Q: What does ML-DFT-r2SCAN give for K(BF4)Xe2 (I-4, no. 82)?
A: The Debye temperature θD is 150 K.

Q: What does ML-DFT-r2SCAN give for LuAl2Sn2W2BrO12 (P4/mmm, no. 123)?
A: The Debye temperature θD is 412 K.

Q: What does ML-DFT-r2SCAN give for Sc7Nb2S2 (Imm2, no. 44)?
A: The Debye temperature θD is 396 K.

Q: What does ML-DFT-r2SCAN give for Co2CuGe2 (P4/mbm, no. 127)?
A: The Debye temperature θD is 403 K.

Task: estimate the ML-DFT-r2SCAN result for CsRbZnO2 (Pca2_1, no. 29).
Answer: Debye temperature θD 191 K

Q: What does ML-DFT-r2SCAN give for LiLa6Zr3Zn20Ni2 (P6_3/m, no. 176)?
A: The Debye temperature θD is 258 K.

Task: estimate the ML-DFT-r2SCAN result for Gd2Si2O7 (Cmc2_1, no. 36).
Answer: Debye temperature θD 453 K

Q: What does ML-DFT-r2SCAN give for Ru2PdIr5 (Amm2)?
A: The Debye temperature θD is 425 K.